Estimates for ideal, clean interfaces

the HfO2(210) (polar orthorhombic hafnia structure)–Cu3Au(111) interface was studied in estimated r2SCAN+rVV10 (remark: this method failed a lab check: a work of adhesion's change between two substrates), where its work of separation equals 1.04 J/m². Within estimated r2SCAN+rVV10, Fm-3m LuN(100) on Fd-3m C(110) is found to have a work of separation of 1.8 J/m². orthorhombic Cu3Sn(001) deposited on cubic Nb3Au(100) was studied in estimated r2SCAN+rVV10, where its work of separation equals 3.02 J/m². Fdd2 Y3Ge5(010) on I4/mmm MoSi2(101) was studied in estimated r2SCAN+rVV10, where its work of separation equals 2.27 J/m². I4/mmm MoSi2(110) on Pm-3n Nb3Te(100) was studied in estimated r2SCAN+rVV10, where its work of separation equals 3.47 J/m². orthorhombic BaCO3(100) deposited on hexagonal PbI2(0001) was studied in estimated r2SCAN+rVV10, where its work of separation equals 0.23 J/m². tetragonal LaOF(001) deposited on cubic LiF(100) was studied in estimated r2SCAN+rVV10, where its work of separation equals 0.55 J/m². tetragonal TeO2(101) deposited on orthorhombic Te2SO7(010) was studied in estimated r2SCAN+rVV10, where its work of separation equals 0.2 J/m². Fm-3m Ir(110) on C2/c SrAl4O7(001) was studied in estimated r2SCAN+rVV10 (remark: this method failed a lab check: work of separation), where its work of separation equals 2.21 J/m². tetragonal Ti5Si4(001) deposited on tetragonal Ba2HfS4(001) was studied in estimated r2SCAN+rVV10 (remark: this method failed a lab check: work of separation), where its work of separation equals 1.56 J/m². cubic La(111) deposited on cubic ZrMo2(111) was studied in estimated r2SCAN+rVV10, where its work of separation equals 3.39 J/m². Fm-3m VN(100) on Fm-3m KCl(110) was studied in estimated r2SCAN+rVV10 (remark: this method failed a lab check: work of separation), where its work of separation equals 0.37 J/m². R-3m PtCoO2(0001) on P42/mnm SnO2(101) was studied in estimated r2SCAN+rVV10 (remark: this method failed a lab check: work of separation), where its work of separation equals 3.96 J/m². I4/mmm In(110) on I-4 Zr3Te(110) was studied in estimated r2SCAN+rVV10, where its work of separation equals 2.93 J/m². orthorhombic InGaN2(010) [wurtzite (10-10)] deposited on tetragonal SrMoO4(101) was studied in estimated r2SCAN+rVV10, where its work of separation equals 0.82 J/m². Within estimated r2SCAN+rVV10, cubic ZrRu(110) deposited on orthorhombic SrSnO3(001) (remark: this method failed a lab check: work of separation) is found to have a work of separation of 3.65 J/m². Within estimated r2SCAN+rVV10, SiO2(001) [P41212] deposited on cubic LiBr(100) is found to have a work of separation of 1.03 J/m². Within estimated r2SCAN+rVV10, hexagonal Be(10-10) deposited on TiSi2(001) [Cmcm] is found to have a work of separation of 2.62 J/m². Within estimated r2SCAN+rVV10, trigonal TiSe2(0001) deposited on cubic Rb2S(111) (remark: this method failed a lab check: work of separation) is found to have a work of separation of 0.29 J/m². orthorhombic Ca3AsN(110) deposited on trigonal Nd2O2Se(0001) was studied in estimated r2SCAN+rVV10, where its work of separation equals 0.86 J/m². Within estimated r2SCAN+rVV10, tetragonal SnF4(001) deposited on tetragonal CuInSe2(110) is found to have a work of separation of 0.43 J/m². orthorhombic PtGe2(010) deposited on tetragonal TiGa3(001) was studied in estimated r2SCAN+rVV10, where its work of separation equals 2.5 J/m². Within estimated r2SCAN+rVV10, tetragonal RuO2(100) deposited on hexagonal SrPd5(10-10) is found to have a work of separation of 2.41 J/m². P-3m1 MgBe2N2(10-11) on Cmc21 BaZnF4(010) was studied in estimated r2SCAN+rVV10, where its work of separation equals 0.83 J/m². P6/mmm YCu5(11-21) on Pm-3m FeNi3(111) was studied in estimated r2SCAN+rVV10, where its work of separation equals 3.53 J/m². Within estimated r2SCAN+rVV10, tetragonal Mn2Au(110) deposited on orthorhombic YGe(010) is found to have a work of separation of 2.3 J/m². cubic HfB12(110) deposited on hexagonal Cd(0001) was studied in estimated r2SCAN+rVV10, where its work of separation equals 1.81 J/m². cubic TlBr(110) deposited on rhombohedral KErTe2(10-14) was studied in estimated r2SCAN+rVV10, where its work of separation equals 0.41 J/m². Within estimated r2SCAN+rVV10, the NbN(110) (rock salt structure)–Nb(110) interface (remark: this method has passed no lab check, and failed one on pairs that react) is found to have a work of separation of 4.13 J/m². Within estimated r2SCAN+rVV10, Sn(100) on LaInO3(010) (orthorhombic perovskite structure) (remark: this method failed a lab check: a work of adhesion's change between two substrates) is found to have a work of separation of 1.66 J/m². Au(111) on CdF2(111) (fluorite structure) was studied in estimated r2SCAN+rVV10 (remark: this method failed a lab check: a work of adhesion's change between two substrates), where its work of separation equals 0.61 J/m². Within estimated r2SCAN+rVV10, I4/mcm Hf2Ge(211) on P-3m1 MgCl2(0001) (remark: this method failed a lab check: work of separation) is found to have a work of separation of 0.18 J/m².